# Machine-learning estimates for known or invented materials

According to ML-r²SCAN+rVV10, Fm-3m SrCl₂(110) on top of P2₁2₁2₁ ZnO₂H₂(001) (remark: this method failed a lab check) has an interfacial work of separation of 0.75 J m-2.

At the ML-r²SCAN with HSE06 band edges level, Sr on Cd's site in Cd3SiO5 [P4/nmm] (in the growth that favours it most) (remark: further charges may be stable) shows a formation energy with the Fermi level at midgap of 0.41 eV.

At the ML-r2SCAN meta-GGA level, Ca₂Pd₂Au (1 0 0) [P4/mbm, No. 127] shows a work function φ of 3.22 eV.

At the ML-r2SCAN meta-GGA level, Zr₂CrNi₅Ge [P3₁12, No. 151] shows an estimated bandgap of 0.00 eV.